Estimates, from a fitted model

For each compound: ML-estimated band-gap energy [electron volts]; ML-estimated dielectric constant ε_∞; ML-estimated heat conductivity [W/(cm K)]
Pr0.3Nd0.7O2: 4.00 4.4 0.0205
Sr0.8Ba0.2Pr2CaO5: 4.71 4.1 0.0130
LiH6BrO5: 5.26 2.4 0.0096
Na2Ge2Cd3S8: 2.87 4.7 0.0125
NaGa0.1In0.9Se2: 2.71 6.1 0.0105
La3SrAlS7: 3.07 5.9 0.0096
Y(FeO2)3 (C2/c): 1.86 5.2 0.060
Mn1.95Zn0.05B2O5 (P-1): 4.71 3.1 0.0393